Machine-learning estimates, not calculations

ML-predicted r2SCAN+rVV10 gives a film of cubic InP (110) on tetragonal AgInS₂ (101) an ideal work of separation of 0.8 J/m².